formula  theory  remark  work of separation [J/m²]
KF(100) (Fm-3m) grown on WSi$_2$(110) (I4/mmm)  ML-r2SCAN+rVV10  this method failed a lab check  0.53